Estimates for ideal, clean interfaces

Crystal, Functional, Remark, Result
Pnma Co2Si(100) on Pm-3n V3Sb(110), estimated r2SCAN+rVV10, -, work of separation (WoS) 5.93 J/m2
KMgF₃(100) grown on TmNiSb(100), estimated r2SCAN+rVV10, -, work of separation (WoS) 0.74 J/m2
Ni(111)/NaF(110), estimated r2SCAN+rVV10, this method failed a lab check: a work of adhesion's change between two substrates, interfacial cleavage energy 0.6 J/m2
Li₂CeP₂(0001) grown on ε-GaSe(0001), estimated r2SCAN+rVV10, -, work of separation (WoS) 0.26 J/m2
Gd₃NbO₇(100) grown on CdF₂(110), estimated r2SCAN+rVV10, -, work of separation (WoS) 1.71 J/m2
Nb₂C(100) grown on NaNO₃(101̄4), estimated r2SCAN+rVV10, this method failed a lab check: work of separation, work of separation (WoS) 2.29 J/m2
TaIr₃(100) grown on cubic TaN(100), estimated r2SCAN+rVV10, -, work of separation (WoS) 4.34 J/m2
LiZnN(100) grown on Gd₂Ti₂O₇(100), estimated r2SCAN+rVV10, -, work of separation (WoS) 1.69 J/m2
BaNb₄O₆(001) grown on LiI(100), estimated r2SCAN+rVV10, this method failed a lab check: work of separation, work of separation (WoS) 0.79 J/m2
HgIn(011̄2) grown on HfRu(100), estimated r2SCAN+rVV10, -, work of separation (WoS) 3.08 J/m2
YRh₂(100) grown on Ni(110), estimated r2SCAN+rVV10, -, work of separation (WoS) 3.4 J/m2
Ba(110)/MoSi-terminated Mo₃Si(001), estimated r2SCAN+rVV10, "this method has passed no lab check, and failed one on pairs that react", interfacial cleavage energy 2.03 J/m2
CuAlS₂(110) grown on cubic CdSe(100), estimated r2SCAN+rVV10, -, work of separation (WoS) 0.67 J/m2
CuAu₃(100) grown on CaAg(001), estimated r2SCAN+rVV10, -, work of separation (WoS) 2.56 J/m2
ZrS(001) grown on SiC(100) [F4̄3m], estimated r2SCAN+rVV10, this method failed a lab check: work of separation, work of separation (WoS) 2.33 J/m2
CaBr₂(010) grown on BaMg₂P₂(101̄1), estimated r2SCAN+rVV10, -, work of separation (WoS) 0.33 J/m2
TiAl(101)/YSi(010), estimated r2SCAN+rVV10, "this method has passed no lab check, and failed one on pairs that react", interfacial cleavage energy 2.04 J/m2
Fm-3m Th(100) on Pnma SrY2O4(001), estimated r2SCAN+rVV10, this method failed a lab check: work of separation, work of separation (WoS) 1.36 J/m2
BaS(100) grown on CaF₂(111), estimated r2SCAN+rVV10, -, work of separation (WoS) 0.39 J/m2
β-Co(110) grown on Li(111), estimated r2SCAN+rVV10, -, work of separation (WoS) 2.48 J/m2
CoSi(100) grown on DyH₂(110), estimated r2SCAN+rVV10, -, work of separation (WoS) 2.06 J/m2
Ta₂AlC(0001) grown on cubic C(111), estimated r2SCAN+rVV10, this method failed a lab check: work of separation, work of separation (WoS) 6.42 J/m2
K(110) on ZrSiO4(100) (zircon structure), estimated r2SCAN+rVV10, this method failed a lab check: a work of adhesion's change between two substrates, interfacial cleavage energy 0.68 J/m2
NbAu₂(112̄0) grown on Al(100), estimated r2SCAN+rVV10, -, work of separation (WoS) 3.14 J/m2
Zr₅Al₃C(101̄0) grown on LiF(100), estimated r2SCAN+rVV10, this method failed a lab check: work of separation, work of separation (WoS) 0.53 J/m2
TiAl₃(001) grown on CsPbCl₃(100), estimated r2SCAN+rVV10, this method failed a lab check: work of separation, work of separation (WoS) 1.23 J/m2
V₆Si₅(010) grown on HfB₂(101̄1), estimated r2SCAN+rVV10, -, work of separation (WoS) 3.86 J/m2
LiTl(111) grown on Li₂O(111), estimated r2SCAN+rVV10, this method failed a lab check: work of separation, work of separation (WoS) 0.62 J/m2
cubic ZnS(110) grown on Cu₂SnS₃(010), estimated r2SCAN+rVV10, -, work of separation (WoS) 1.32 J/m2
BAs(110) grown on Ba₂PCl(0001), estimated r2SCAN+rVV10, -, work of separation (WoS) 0.6 J/m2
TiW(110) [bcc (110)] grown on BaAg₂(011), estimated r2SCAN+rVV10, -, work of separation (WoS) 1.93 J/m2
NdSb(100) grown on V(100), estimated r2SCAN+rVV10, -, work of separation (WoS) 2.22 J/m2